Machine-learning estimates, not calculations

ML-r²SCAN+rVV10 predicts that a LuIr2(100)/SiO2(100) (I-42d) junction (remark: this method failed a lab check: work of separation) has a work of separation of 2.45 J/m².

ML-r²SCAN+rVV10 predicts that a ThSe(100)/MgSiAs2(001) junction (remark: this method failed a lab check: work of separation) has a work of separation of 1.23 J/m².

ML-r²SCAN+rVV10 predicts that a Tl2O(0001)/MgO(100) junction has a work of separation of 0.49 J/m².

ML-r²SCAN+rVV10 predicts that a ThRh3(100)/Co2Al9(001) junction has a work of separation of 5.99 J/m².

ML-r²SCAN+rVV10 predicts that a Zr2Se(010)/Tc(0001) junction has a work of separation of 3.61 J/m².

ML-r²SCAN+rVV10 predicts that a bcc W(111)/Li(110) junction has a work of separation of 2.5 J/m².

ML-r²SCAN+rVV10 predicts that a MgCN2(01-12)/LiF(100) junction has a work of separation of 0.46 J/m².

ML-r²SCAN+rVV10 predicts that a LuPd(110)/SnSe2(0001) junction (remark: this method failed a lab check: work of separation) has a work of separation of 2.45 J/m².

ML-r²SCAN+rVV10 gives a Co2FeAl(110)/ScAs(100) junction a work of separation of 2.17 J/m².

ML-r²SCAN+rVV10 predicts that Cmcm HfGe2(001) on I4/mmm Hf3Te2(001) has a work of separation of 0.68 J/m².

ML-r²SCAN+rVV10 predicts that P6/mmm AlB2(10-11) on I4mm Pb2ZrTiO6(100) [perovskite (110)] (remark: this method failed a lab check: work of separation) has a work of separation of 1.79 J/m².

ML-r²SCAN+rVV10 predicts that I41/amd MoB(001) on Fm-3m Cu(100) has a work of separation of 3.87 J/m².